Machine-learning estimates, not calculations

Task: estimate the ML-estimated r²SCAN+rVV10 result for P63/mmc Hf(10-10) on R3m InSe(0001) (remark: this method failed a lab check: work of separation).
Answer: work of separation 2.29 J/m²

Task: estimate the ML-estimated r²SCAN+rVV10 result for P4/mmm SrNb4O6(001) on R-3m Ba3V2O8(0001) (remark: this method failed a lab check: work of separation).
Answer: work of separation 0.82 J/m²

Q: What does ML-estimated r²SCAN+rVV10 give for the Pnma SrRuO3 (010)/Fd-3m Si (100) interface (remark: this method failed a lab check: work of separation)?
A: The work of separation is 3.2 J/m².

Task: estimate the ML-estimated r²SCAN+rVV10 result for P6/mmm YGa2(11-20) on P42/mnm MgF2(110) (remark: this method failed a lab check: work of separation).
Answer: work of separation 0.58 J/m²

Task: estimate the ML-estimated r²SCAN+rVV10 result for Pm-3m ZrRh3(110) on P4/nmm SnO(001) (remark: this method failed a lab check: work of separation).
Answer: work of separation 2.17 J/m²

Task: estimate the ML-estimated r²SCAN+rVV10 result for the P4/nmm ZrSiS (001)/Fm-3m Pt (100) interface.
Answer: work of separation 2.14 J/m²

Q: What does ML-estimated r²SCAN+rVV10 give for the P6222 NbGe2 (10-10)/Pnna BiTaO4 (110) interface (remark: this method failed a lab check: work of separation)?
A: The work of separation is 1.85 J/m².

Task: estimate the ML-estimated r²SCAN+rVV10 result for the Fm-3m Co2FeAl (100)/P4/nmm CaHBr (001) interface (remark: this method failed a lab check: work of separation).
Answer: work of separation 0.49 J/m²

Q: What does ML-estimated r²SCAN+rVV10 give for P63/mcm Zr5Si3(10-10) on Cmcm ZrGe2(021)?
A: The work of separation is 3.12 J/m².

Q: What does ML-estimated r²SCAN+rVV10 give for the P63/mmc Ru (10-11)/P6/mmm ZrB2 (10-11) interface?
A: The work of separation is 4.57 J/m².

Task: estimate the ML-estimated r²SCAN+rVV10 result for the Fdd2 Ag2O3 (010)/P-3m1 HfS2 (0001) interface.
Answer: work of separation 0.96 J/m²

Q: What does ML-estimated r²SCAN+rVV10 give for the Pm-3m AuZn (111)/R-3m CaCN2 (01-12) interface (remark: this method failed a lab check: work of separation)?
A: The work of separation is 0.89 J/m².

Q: What does ML-estimated r²SCAN+rVV10 give for the Fm-3m VH2 (111)/Pm-3n Mo3Ga (100) interface?
A: The work of separation is 3.15 J/m².

Q: What does ML-estimated r²SCAN+rVV10 give for the C2/m NbAs2 (10-1)/R-3c Ti2O3 (11-20) interface?
A: The work of separation is 1.18 J/m².

Q: What does ML-estimated r²SCAN+rVV10 give for the Fm-3m Au (100)/Fdd2 Sr3P4 (100) interface (remark: this method failed a lab check: work of separation)?
A: The work of separation is 1.81 J/m².

Q: What does ML-estimated r²SCAN+rVV10 give for the C2/m Hf2Te (100)/Pm-3m NdZn (110) interface?
A: The work of separation is 1.91 J/m².